| compound | space group | method | spectral width of the indefinite-permittivity range [eV] |
|---|---|---|---|
| Ru3Cu10Ga5ScZr2 | Amm2, No. 38 | ML-r2SCAN | 0.000 |